Surrogate-model predictions for materials that may not exist (not first-principles results).

ML-r2SCAN meta-GGA gives Ba₄Bi₃Hf (space group No. 25) a ħω_p of 1.3 eV.
ML-r2SCAN meta-GGA predicts that the interface between YZn₁₂ and CdZnTe₂(110) has an energy per unit interface area of 0.7 J m-2.
ML-r2SCAN+rVV10 predicts that barium hexafluorosilicate (112̄0) [R3̄m]/germanium telluride (111) [Fm3̄m] (remark: this method failed a lab check) has an ideal work of separation of 0.2 J m-2.
ML-r2SCAN+rVV10 gives Ca₃LaNi₂ (space group No. 12) an estimated Eg of 0.0 eV.
ML-r2SCAN+rVV10 with HSE06 band edges predicts that a strontium orthovanadate (0001) [R3̄m]/zinc sulfide (110) [F4̄3m] stack has a barrier height for holes going from Sr₃V₂O₈ to ZnS of -1.2 eV.
ML-r2SCAN+rVV10 with HSE06 band edges predicts that Sm replacing Zn in ordered Cd₀.₇₅Zn₀.₂₅Te (space group No. 215) (remark: further charges may be stable; 4f levels left out) has a charge-state transition level (1+/0) referenced to the VBM of 1.7 eV.
ML-r2SCAN+rVV10 with HSE06 band edges gives a missing Mg atom in Mg₁₅ZnSe₈S₈ (space group No. 42) (in the growth limit that most favours this defect) (remark: further charges may be stable) a formation energy with the Fermi level at midgap of 1.8 eV.
ML-r2SCAN+rVV10 predicts that C₇H₆CdN₄S₂ (space group No. 14) has a hole effective mass mp* of 5 m_e.